Surrogate-model predictions

Crystal  Functional  Remark  Work of separation W_sep [J/m2]
TiC (100)/TaN (112̄0) (P6̄2m)  ML-estimated r2SCAN+rVV10  -  1.6
MgSe (100)/KH (110)  ML-estimated r2SCAN+rVV10  -  0.6
Fm-3m LaP(100) on Fm-3m MnO(100)  ML-estimated r2SCAN+rVV10  -  1
ScSb (100)/MgAu (110)  ML-estimated r2SCAN+rVV10  -  1.2
F-43m GaSb(110) on I-4 ZnIn2Te4(100)  ML-estimated r2SCAN+rVV10  -  0.5
MoGe₂ (001)/Os (0001)  ML-estimated r2SCAN+rVV10  -  4.2
IrGe₄ (101̄0)/Pt (100)  ML-estimated r2SCAN+rVV10  -  3.8
P213 CoSi(100) on P63/mmc Ru(10-10)  ML-estimated r2SCAN+rVV10  -  4.5
Hf(0001) on ThO2(111) (fluorite structure)  ML-estimated r2SCAN+rVV10  this method failed a lab check: a work of adhesion's change between two substrates  1.6
Pm-3n V3Ge(100) on Fm-3m PaAs(100)  ML-estimated r2SCAN+rVV10  -  2.7
R-3m Ba3Nb2O8(01-12) on Immm CsO(011)  ML-estimated r2SCAN+rVV10  -  0.4
LiAlSi (110)/Cu₂ZnSiTe₄ (110)  ML-estimated r2SCAN+rVV10  -  0.9
Mo₃B₂ (110)/Pm (0001)  ML-estimated r2SCAN+rVV10  -  3.7
MgF₂ (100)/ZnGa₂O₄ (100)  ML-estimated r2SCAN+rVV10  -  1
TiSi₂ (010) (Cmcm)/NdTe (100)  ML-estimated r2SCAN+rVV10  -  1.8
NdCuS₂ (001)/PbS (111)  ML-estimated r2SCAN+rVV10  -  0.4
TaN (101̄1) (P6̄m2)/PtCoO₂ (0001)  ML-estimated r2SCAN+rVV10  -  6.7
NiAl (110)/LiCl (110) stack  ML-estimated r2SCAN+rVV10  this method failed a lab check: a work of adhesion's change between two substrates  0.4
P-31m SrSb2O6(10-11) on R-3 MgTiO3(0001)  ML-estimated r2SCAN+rVV10  -  1
P63/mmc VP(10-10) on Fd-3m LiGa(110)  ML-estimated r2SCAN+rVV10  -  1.7
P4/mmm NbRu(101) on C2/m NbAs2(10-1)  ML-estimated r2SCAN+rVV10  -  2.7
Ta (110)/Ti-terminated Ti₃SiC₂ (0001) stack  ML-estimated r2SCAN+rVV10  this method has passed no lab check, and failed one on pairs that react  4.7
Pnma Ir2Si(100) on Pmmn Cu3Ge(001)  ML-estimated r2SCAN+rVV10  -  3.4
Ta₂AlC (0001)/InSb (100)  ML-estimated r2SCAN+rVV10  this method failed a lab check: work of separation  2.7
HoTl (111)/GdAlO₃ (110)  ML-estimated r2SCAN+rVV10  this method failed a lab check: work of separation  2.1
HgIn (101̄4)/Ag₂BaGeS₄ (110)  ML-estimated r2SCAN+rVV10  this method failed a lab check: work of separation  1
B₁₃C₂ (0001)/LaRh₂ (111)  ML-estimated r2SCAN+rVV10  -  4.3
Y₅Ge₃ (101̄0)/SrAs (101̄0)  ML-estimated r2SCAN+rVV10  this method failed a lab check: work of separation  2.4
hexagonal Co (101̄1)/InGaO₃ (0001)  ML-estimated r2SCAN+rVV10  this method failed a lab check: work of separation  1.8
P-3m1 Sc2C(0001) on Pnma ThSe2(101)  ML-estimated r2SCAN+rVV10  this method failed a lab check: work of separation  1.8
Immm V3B4(110) on Im-3m Nb(100)  ML-estimated r2SCAN+rVV10  -  4.6
LiCoO₂ (0001)/InGaN₂ (010) [wurtzite (10-10)]  ML-estimated r2SCAN+rVV10  -  1.5